Estimated by a model fitted to DFT

{"formula": "gallium nitride", "case": "B_Ga–Ti_Ga pair", "xc": "ML-predicted HSE06", "Eb for B_Ga^{×} + Ti_Ga^{•} → (B_Ga-Ti_Ga)^{•} (positive = bound) [eV]": 0.09}
{"formula": "zinc-blende GaAs", "sg": "F-43m", "case": "F on As's site next to interstitial H", "xc": "ML-predicted HSE06", "Eb for neutral pair from neutral constituents (positive = bound) [eV]": 2.13}